Estimates, from a fitted model

compound | ML-estimated rigidity modulus [gigapascals]
Pt0.05Zr0.95C0.94, 160
Ge2N2Eu, 56
Al2CaSm2S7, 31
Ti3Si0.7Ge0.3C2, 140
Ba0.92Ni4Sn4.04Sb7.96, 43
Fe5As2Pb3O16, 35
Ni3Si4, 74
NiGa4S7, 25